Surrogate-model predictions

Crystal, Symmetry, Case, Functional, Remark, Result
zinc-blende SiC, -, substitutional Sr on the C site with an extra Ni atom between lattice sites as its nearest neighbour, surrogate HSE06, shallow levels aren't counted, ε(+1/0) referenced to the valence band edge 1.09 eV
bixbyite In2O3, -, Be atom at an interstitial site beside Ca in place of one In atom, ML-estimated HSE06, -, binding energy (attraction positive) for Ca_In(-1) + Be_i(+2) → Ca_In–Be_i(+1) 1.25 eV
alpha-Al2O3, R-3c, B_Al-Ca_Al pair, estimated HSE06, shallow levels aren't counted, ε(-1/-3) referenced to the valence band edge 7.74 eV
o-HfO2, Pca21, B occupying one Hf site and Ni on the Hf sublattice on neighbouring sites, ML-HSE06, shallow levels aren't counted, -3/-4 level relative to the VBM 5.1 eV
wurtzite AlN, -, W substituting for Al paired with a single As atom replacing N at nearest-neighbour distance, ML-HSE06, shallow levels aren't counted, position of the +1/0 level above the VBM 3.85 eV
zinc-blende GaP, F-43m, Ti on Ga's site next to interstitial K, ML-estimated HSE06, -, association energy for Ti_Ga(-1) + K_i(+1) → Ti_Ga–K_i(0) 0.65 eV
zinc-blende GaSb, -, V_Ga-K_i complex, surrogate HSE06, -, binding energy (positive if they attract) (Fermi level at mid-gap) 1.09 eV
cubic BN, -, nearest-neighbour configuration of substitutional Cl on the N site and the Si-on-B substitution, estimated HSE06, -, binding energy (positive if they attract) (between neutral defects) 1.85 eV
C-type Y2O3, -, single Si atom replacing Y and an interstitial N atom side by side, estimated HSE06, -, charge-conserving binding energy for Si_Y(+2) + N_i(+3) → Si_Y–N_i(+5) 0.61 eV
α-quartz SiO2, P3221, complex of the C-on-Si substitution and the Sr-on-Si substitution at nearest-neighbour separation, ML-estimated HSE06, -, binding energy for E_F pinned at the valence band's top 1.18 eV
tetragonal SrTiO3, I4/mcm, Cd on Sr's site next to interstitial Cu, ML-HSE06, -, "energy lowering upon pairing, Cd_Sr(0) + Cu_i(+1) → Cd_Sr–Cu_i(+1) 0.26 eV"
silicon, -, nearest-neighbor pair of a Mn_i interstitial and a vacancy on the silicon site, ML-estimated HSE06, -, binding energy of the complex formed via v_Si(0) + Mn_i(+1) → v_Si–Mn_i(+1) 2.51 eV
zinc-blende GaAs, -, oxygen substituting for arsenic next to oxygen in place of one arsenic atom, estimated HSE06, shallow levels aren't counted, ε(+2/0) referenced to the valence band edge 0.48 eV
ZnS, F-43m, "Hf in interstitial configuration [+4], zinc-blende", ML-predicted HSE06, -, migration barrier 1.91 eV
β-Ga2O3, C2/m, single Mn atom replacing Ga immediately neighbouring the Y_Ga substitutional defect, ML-estimated HSE06, shallow levels aren't counted, location of ε(0/-1) above the valence band edge 2.84 eV
wurtzite GaN, P63mc, Y occupying one Ga site immediately neighbouring an extra Li atom between lattice sites, ML-HSE06, -, complex binding energy with E_F at the conduction band's bottom 0.11 eV
TaN, -, "Ag_N–V_N complex, WC-type", ML-r2SCAN, -, hopping barrier for long-range diffusion 4.76 eV
cubic diamond (C), -, Ga_C-N_C pair, ML-predicted HSE06, -, neutral binding energy 5.57 eV
TiN, Fm-3m, "Mo_N–V_N pair, rock-salt", ML-predicted r2SCAN, -, migration enthalpy 3.7 eV
rutile SnO2, -, missing Sn atom paired with interstitial C, ML-HSE06, shallow levels aren't counted, +2/+1 ionization level above the VBM 1.66 eV
rutile GeO2, -, Sb_Ge-Y_Ge pair, ML-predicted HSE06, shallow levels aren't counted, +1/0 charge-state transition energy above the VBM 0.34 eV
baddeleyite (ZrO2), -, single Lu atom replacing Zr and an interstitial Li atom on neighbouring sites, ML-predicted HSE06, -, complex binding energy for total charge +1 0.13 eV
zinc-blende CdTe, -, Sn_Cd substitution beside Sb substituting for Cd, ML-HSE06, shallow levels aren't counted, energy of the +3/+1 transition above the valence band top 0.62 eV
cubic Sc2O3, -, Mg on Sc's site next to interstitial Be, surrogate HSE06, shallow levels aren't counted, +1/-1 level relative to the VBM 5.06 eV